Machine-learning estimates, not calculations

| Formula | Symmetry | System | Theory | Result |
|---|---|---|---|---|
| diamond | - | oxygen substituting for carbon paired with a chromium atom at an interstitial site | ML-HSE06 | energy gain upon O_C(+1) + Cr_i(+1) → O_C–Cr_i(+2) 2.37 eV |
| sapphire (Al2O3) | - | complex of substitutional Be on the Al sublattice and a V_Al vacancy | ML-HSE06 | neutral binding energy 1.04 eV |
| monoclinic HfO2 | P21/c | complex of Be at a Hf site and Sc on the Hf site | ML-predicted HSE06 | pair binding energy for a Fermi level at mid-gap -0.24 eV |
| wurtzite ZnO | - | single S atom replacing O directly beside the Mo-on-Zn substitution | ML-estimated HSE06 | pair binding energy for a Fermi level at the valence band's top -0.27 eV |
| diamond-cubic Ge | Fd-3m | N_Ge-Zn_Ge pair | estimated HSE06 | fixed-charge binding energy for N_Ge(+1) + Zn_Ge(-2) → N_Ge–Zn_Ge(-1) 1.41 eV |
| diamond cubic Si | - | interstitial Cl and a single Co interstitial side by side | ML-predicted HSE06 | energy gain upon Cl_i(0) + Co_i(+1) → Cl_i–Co_i(+1) 0.5 eV |
| wurtzite GaN | - | scandium replacing a gallium atom next to interstitial nitrogen | surrogate HSE06 | energy released by the reaction Sc_Ga(0) + N_i(+1) → Sc_Ga–N_i(+1) 0.21 eV |
| beta-Ga2O3 | C2/m | In on Ga's site next to interstitial Cl | ML-estimated HSE06 | binding energy (positive if they attract) (In_Ga(0) + Cl_i(-1) → In_Ga–Cl_i(-1)) 0.3 eV |
| rutile SnO2 | P42/mnm | Y at a site normally held by Sn paired with one Mo atom in place of a host Sn atom at nearest-neighbour distance | ML-HSE06 | energy lowering upon pairing, Mo_Sn(+2) + Y_Sn(-1) → Mo_Sn–Y_Sn(+1) 1.24 eV |
| β-Si3N4 | P63/m | Si-on-N substitution directly beside a single Te atom replacing N | ML-estimated HSE06 | stabilization energy of the pair in Si_N(-1) + Te_N(-1) → Si_N–Te_N(-2) 0.51 eV |
| bixbyite In2O3 | - | nearest-neighbor pair of a Na_i interstitial and lithium at an indium site | ML-predicted HSE06 | binding energy (positive if they attract) (Li_In(-2) + Na_i(+1) → Li_In–Na_i(-1)) 1.49 eV |
| wurtzite BeO | P63mc | single As atom replacing Be and Ga on the O sublattice side by side | estimated HSE06 | energy lowering upon pairing, As_Be(+1) + Ga_O(-1) → As_Be–Ga_O(0) 3.49 eV |
| 3C-SiC | F-43m | S on the C sublattice as a nearest neighbour of Au occupying one Si site | ML-estimated HSE06 | binding energy (positive if they attract) (Au_Si(-2) + S_C(+2) → Au_Si–S_C(0)) 2.8 eV |
| α-quartz SiO2 | - | As_O substitution next to Be on the Si site | ML-predicted HSE06 | fixed-charge binding energy (q = -1) 3.6 eV |
| HfZrO4 | Pc | Ti substituting for Hf adjacent to the Sr_Hf substitutional defect, an ordered alloy | ML-HSE06 | binding energy (attraction positive) for Sr_Hf(-2) + Ti_Hf(-1) → Sr_Hf–Ti_Hf(-3) -0.16 eV |
| baddeleyite (ZrO2) | - | Hf_Zr substitution next to lithium at a zirconium site | ML-HSE06 | binding energy for E_F pinned at mid-gap 0.05 eV |
| SiGe, ordered as zinc blende (the real alloy is random) | - | first-neighbour pair formed by Ba at a site normally held by Si and the C_Si substitutional defect | ML-predicted HSE06 | binding energy (Fermi level at the conduction band's bottom) 0.63 eV |
| BN | F-43m | substitutional Ta on the B site directly beside the Y-on-B substitution | ML-estimated HSE06 | Fermi-level-dependent binding energy at mid-gap 0.52 eV |
| α-quartz GeO2 | - | C on O's site next to La on Ge's site | surrogate HSE06 | energy released by the reaction C_O(0) + La_Ge(-1) → C_O–La_Ge(-1) 0.07 eV |
| 2H-WS2 | P63/mmc | Mo on W's site next to Nb on W's site | ML-estimated HSE06 | binding energy for E_F pinned at the conduction band's bottom -0.17 eV |
| zinc-blende GaP | - | Se_P-Mn_i pair | ML-estimated HSE06 | binding energy in the neutral charge state 0.54 eV |
| wurtzite AlN | - | Y atom occupying an Al site beside substitutional Sr on the Al sublattice | surrogate HSE06 | energy released by the reaction Sr_Al(0) + Y_Al(0) → Sr_Al–Y_Al(0) 0.05 eV |
| zinc-blende AlAs | F-43m | 1NN complex of Sr substituting for Al with the Li-on-Al substitution | ML-HSE06 | binding energy evaluated at the conduction band's bottom -0.53 eV |
| rhombohedral LaAlO3 | - | complex of C on the La site and substitutional Sc on the Al sublattice | ML-estimated HSE06 | energy gain upon C_La(-4) + Sc_Al(0) → C_La–Sc_Al(-4) 0.61 eV |